These calculated values have been blurred a little, so none is exact

## monoclinic HfO2 (space group P21/c), N_O-Nb_Hf complex
approximate HSE06 results
remark: the host may rearrange around N_O–Nb_Hf(+4)
+5/+4 charge-state transition energy above the VBM: 1.19 eV

## 4H-SiC, magnesium atom occupying a silicon site next to a silicon vacancy
approximate HSE06 results
remark: Mg_Si–v_Si(+2) can rearrange into a lower defect; Mg_Si–v_Si can rearrange into a lower defect; at or just beyond a band edge in HSE06
ε(+2/+1) referenced to the valence band edge: 0.16 eV

## monoclinic ZrO2 (space group P21/c), La at a site normally held by Zr paired with a single O vacancy at nearest-neighbour distance
approximate HSE06 results
thermodynamic 0/-1 level above the valence band: 4.41 eV

## Hf0.5Zr0.5O2 in hafnia's polar orthorhombic form, with Hf and Zr in alternate (001) planes, Mg in place of one Hf atom beside substitutional La on the Hf sublattice
approximate HSE06 results
remark: the host may rearrange around La_Hf–Mg_Hf(+1)
+1/0 ionization level above the VBM: 0.84 eV

## diamond cubic Si (space group Fd-3m), Sb_Si-Te_Si pair
approximate HSE06 results
complex binding energy, Sb_Si(+1) + Te_Si(+2) → Sb_Si–Te_Si(+3): -1.32 eV

## β-Ga2O3, In at a site normally held by Ga directly beside a single O vacancy
approximate HSE06 results
association energy for In_Ga(0) + v_O(0) → In_Ga–v_O(0): 0.33 eV